1. C12H26F2Cl2O2 [P-1]: ML-r2SCAN+rVV10 elastic shear modulus 5.8 GPa
2. amorphous In₀.₅Ag₀.₃₅Ge₀.₁₅: ML-r2SCAN+rVV10 (remark: a learned potential made the glass) formation energy 0.08 eV/atom
3. amorphous Ga62Co38 oxide: ML-r2SCAN+rVV10 (remark: a learned potential made the glass) formation energy -1.94 eV/atom
4. AgZn₃ [Pnma, orthorhombic]: ML-r2SCAN, quasi-harmonic to first order αV/3 at 300 K (r2SCAN) 23.9 ×10⁻⁶ K⁻¹
5. PdZn on AlP(110): ML-r2SCAN meta-GGA γ_int 1.05 J/m²
6. C2/m Ni₃Sn₄(100)/Pnma GeS(001): ML-r2SCAN+rVV10 (remark: this method failed a lab check) work of separation 1.52 J/m²
7. (0001) CoGe₃Ni₅ surface [P6₃/mcm, hexagonal]: ML-r2SCAN meta-GGA workfunction 4.48 eV
8. Co₁₂P₇Sm₂ [P6̄, hexagonal]: ML-r2SCAN meta-GGA bulk elastic modulus 202 GPa